However they are worded, all statements below give machine-learned estimates of the named method's results, not calculations or measurements. Some random noise has been added.

If ML-estimated r2SCAN+rVV10 is used for Pt(111) on rock salt-type MgO(110) with F impurities at 1.3e15 cm⁻² where the two meet (remark: this method failed a lab check: a work of adhesion's change between two substrates), the resulting work of separation after relaxation is about 1.8 J/m².
Here the relaxed adhesion energy (work per area to split the interface, minimized over which surface keeps the impurity) for Nb(110) deposited over 7.1 S atoms per square nanometre on MgO(001) (rock salt structure) (remark: not checked against measurements) is given by ML-estimated r2SCAN as 0.61 J/m².
This section concerns an interface holding 7.8 P atoms per square nanometre between Pt(111) and TiO2(110) (rutile structure) (remark: this method failed a lab check: a work of adhesion's change between two substrates), whose relaxed film-substrate work of separation in ML-estimated r2SCAN+rVV10 is about 1.2 J/m2.
Q: What is the ML-estimated HSE06 pair dissociation energy (energy needed to split the neutral pair into isolated neutral defects) for Ru substituting for Ge directly beside a single Zn atom replacing Ge in SiGe, ordered as zinc blende (the real alloy is random)? A: 0.2 eV.
For a system consisting of Na(110) on polar orthorhombic hafnia-type ZrO2(210) with 6.9e14 atoms/cm² of P trapped beneath the film (remark: not checked against measurements), the ML-estimated r2SCAN work of separation after relaxation is 1.12 J/m².
The entry for an extra Fe atom between lattice sites and substitutional vanadium on the Be site side by side in BeO (P63mc) records the ML-estimated HSE06 association energy (energy released on pairing, with all species neutral) as about 0.8 eV.
The ML-estimated HSE06 value of the defect-pair binding energy for interstitial Sc next to the Cl interstitial in silicon (remark: all defects neutral) is 1.4 eV.
ML-estimated r2SCAN+rVV10 puts the separation energy per unit area (after relaxation, impurity kept on the side that minimizes the energy) for the Cr(110)/N-ended antiperovskite-type Ti3AlN(001) boundary decorated with Cl at 0.19 monolayer coverage (remark: this method has passed no lab check, and failed one on pairs that react) at about 1.86 J/m².
The short answer is that the ML-estimated HSE06 defect-pair binding energy for Au at a site normally held by Zr and an interstitial B atom side by side in ZrO2 (P21/c) (remark: all defects neutral) is 5.21 eV.
Evaluating the attachment energy (one extra neutral interstitial joining a neutral cluster, positive if bound) for the complex formed when the Pt interstitial joins the vacancy-dopant cluster Ga3V in germanium with ML-estimated HSE06 gives 4.4 eV.
With the ML-estimated HSE06 functional, the interstitial trapping energy for the W interstitial trapped by a vacancy whose nearest neighbours include one Te in Si (remark: all defects neutral) works out to 3.12 eV.
This section concerns an extra Fe atom between lattice sites paired with Zn at a site normally held by Ge at nearest-neighbour distance in Ge (Fd-3m) (remark: all defects neutral), whose pairwise binding energy in ML-estimated HSE06 is about 1.5 eV.
We consider Ni2B(101) (CuAl2 structure) coated with TiN(001), with 5.0e14 O atoms per square centimetre at the boundary (remark: this method has passed no lab check, and failed one on pairs that react), for which the ML-estimated r2SCAN+rVV10 work of separation (relaxed separated slabs minus the joined interface, per unit area, with the impurity on its preferred side) is 2.0 J/m².
For a vacancy on the W sublattice immediately neighbouring C at a site normally held by S in bulk 2H-WS2, we find the ML-estimated HSE06 binding energy (energy released when two neutral defects form a neutral pair) to be 0.6 eV.
For Y substituting for Si as a nearest neighbour of an interstitial W atom in Si (Fd-3m) (remark: all defects neutral), the ML-estimated HSE06 defect-defect binding energy is 2.4 eV.
Entry for the Cu(111)/Ti-ended 211 MAX-type Ti2SC(0001) interface after the addition of 12.9 atoms of C per square nanometre (remark: this method has passed no lab check, and failed one on pairs that react): ML-estimated r2SCAN+rVV10 film-substrate work of separation (including relaxation, with the impurity remaining on the surface where it is more stable) = 1.9 J/m2.
For Mg on the Si sublattice and B at an interstitial site side by side in SiGe, ordered as zinc blende (the real alloy is random) (remark: all defects neutral), we find the ML-estimated HSE06 pair binding energy to be 1.73 eV.
[ML-estimated HSE06] The interstitial trapping energy for the complex formed when Pt at an interstitial site joins a vacant site bordered by four Zn in substitutional positions in Ge (remark: all defects neutral) is 2.4 eV.
